Machine-learning estimates (not simulated directly)

Q: What does ML-r2SCAN give for the (100) face of ordered Sr0.5Ca0.5Mg0.5Zn0.5Au (space group P-4m2, tetragonal)?
A: The OOH adsorption energy using the regularized-restored SCAN (r²SCAN) functional is 1.48 eV.

Q: What does an ML model of the study of adsorption in HSE06 (starting from r2SCAN+rVV10's structures) give for the (10-10) face of Sr4Au9Ga13 (space group P-6m2, hexagonal)?
A: The sulfur adsorption energy calculated with the HSE06 hybrid functional is -1.50 eV.